Estimates for ideal, clean interfaces

[ML-estimated r2SCAN+rVV10] Al3Sc (111)/osmium diboride (110) interface (remark: this method has passed no lab check, and failed one on pairs that react): ideal work of separation = 3.28 J/m2
[ML-estimated r2SCAN+rVV10] potassium magnesium hydride (110) [Pm-3m] on an antimony selenide (100) [Pnma] substrate: ideal work of separation = 0.39 J/m2
[ML-estimated r2SCAN+rVV10] PtSn2 (110) [Fm-3m] on a copper gallium diselenide (110) [I-42d] substrate (remark: this method failed a lab check: work of separation): ideal work of separation = 0.63 J/m2
[ML-estimated r2SCAN+rVV10] zirconium (0001)/calcium oxide (110) interface (remark: this method failed a lab check: a work of adhesion's change between two substrates): ideal work of separation = 2.18 J/m2